Estimates for ideal, clean interfaces

Q: What does surrogate r2SCAN+rVV10 give for Pnma NiGe(101) on Pnnm CuSe2(010)?
A: The W_sep is 1.5 J/m^2.

Q: What does surrogate r2SCAN+rVV10 give for α-V3S(110) deposited on cubic LuPd(100)?
A: The W_sep is 2.7 J/m^2.

Task: estimate the surrogate r2SCAN+rVV10 result for Fm-3m Au(110) on Fm-3m Rh(111).
Answer: W_sep 3.1 J/m^2

Q: What does surrogate r2SCAN+rVV10 give for Pmmn Cu3Al(100) on Pnma TiSi(110)?
A: The W_sep is 2.5 J/m^2.

Q: What does surrogate r2SCAN+rVV10 give for tetragonal BaTiO3(100) deposited on tetragonal Rb2CaH4(001)?
A: The W_sep is 0.8 J/m^2.

Q: What does surrogate r2SCAN+rVV10 give for Fm-3m HfN(100) on I4/mcm TiSb2(110)?
A: The W_sep is 1.6 J/m^2.

Task: estimate the surrogate r2SCAN+rVV10 result for Cmcm YGe(010) on Cmcm ZrGe2(010).
Answer: W_sep 2.6 J/m^2

Q: What does surrogate r2SCAN+rVV10 give for tetragonal Ta2Si(112) deposited on trigonal SnSe2(0001) (remark: this method failed a lab check: work of separation)?
A: The W_sep is 3 J/m^2.